Properties predicted by machine learning for known or invented materials:

AgFe (P4/mmm), (101) surface plane
functional: ML-r2SCAN
ΔE_H* (r2SCAN): -0.5 eV

Al3Ti3HfSi5 (I4mm), (112) surface plane
functional: an ML model of the study of adsorption in HSE06 (starting from r2SCAN's structures)
adsorption energy E_ads of H at the HSE06 level: -0.7 eV

SnCdCu2S4 (I-42m), (001) surface plane
functional: ML-RPBE
RPBE adsorption energy of OH: 1.4 eV

BeLiP (F-43m), (110) surface plane
functional: ML-RPBE
ΔE_H (RPBE): 0.6 eV

PSe4 (P2_1/c), (111) surface plane
functional: ML-RPBE
RPBE adsorption energy of OH: 0.8 eV

Sr5As2S2 (P1), (1-10) surface plane
functional: ML-RPBE
ΔE_S (RPBE): -1.4 eV

Ba2RbSbO5 (Immm), (001) surface plane
functional: ML-r2SCAN
ΔE_H* (r2SCAN): 0.3 eV

CrHf2Si6 (Fddd), (001) surface plane
functional: an ML model of the study of adsorption in HSE06+D4 (starting from r2SCAN+rVV10's structures)
S adsorption energy (HSE06+D4): -2.3 eV

CoGaZr8Sb4 (P2), (101) surface plane
functional: ML-RPBE
RPBE adsorption energy of CH3: -0.1 eV

Ni14Nb2Ta2SnTe (I-4m2), (001) surface plane
functional: an ML model of the study of adsorption in HSE06+D4 (starting from r2SCAN's structures)
H adsorption energy (HSE06+D4): -0.3 eV

Fe2NiAl (Immm), (001) surface
functional: ML-RPBE
ΔE_H (RPBE): -0.4 eV

Rh2Ag3Ga15Zn20 (C2/m), (51-5) surface plane
functional: ML-RPBE
ΔE_H (RPBE): 0.1 eV